# Properties predicted by machine learning for real and hypothetical materials

Ti2AlFeSnGeO12 in P2_1/m, no. 11 by ML-r²SCAN+U → hole effective mass 3 m₀
Ni15VSi8O32 in Cm, (20-1) surface, from the bulk band edges by ML-r²SCAN+U → VBM depth below vacuum 4.8 eV
Sr3SnP3 in P2_1/c, no. 14 by ML-r²SCAN and r²SCAN+rVV10 → optical permittivity ε_opt 8
Pb2ZrSe4 in Pbam, no. 55 by ML-r²SCAN+rVV10 (remark: without LO-TO splitting) → highest optical phonon frequency at Γ 217 cm⁻¹
LiBa2AlS4(001) surface in P2_1/m, no. 11 by ML-r²SCAN+rVV10 → specific surface energy 0.6 J/m^2
monolayer h-BN on AuIn2(111) by ML-r²SCAN+rVV10 → unrelaxed separation energy per unit area 0.3 J/m^2
cobalt hydroxide (Co(OH)2) in C2/m, no. 12 by ML-r²SCAN+U → shear elastic modulus 33 GPa
Nd2TeO6 in P321, no. 150 by ML-DFT (r2SCAN) → electron effective mass 0.7 m₀
SrSi on AlGaN2(000-1) by ML-DFT (r2SCAN) → interface energy per unit area 1.0 J/m^2
ZnMn(SO4)2 in R-3, (0001) surface, from the bulk band edges by ML-hybrid DFT (HSE06) → VBM depth below vacuum 7.6 eV
aluminum (Al), dilute V solute by ML-DFT (r2SCAN) → ΔH_sol (elemental solute reference) -0.7 eV
NaSrSb in P6_3/mmc, no. 194, T = 300 K by ML-DFT (r2SCAN) → monoisotopic lattice thermal conductivity 1.7 W m-1 K-1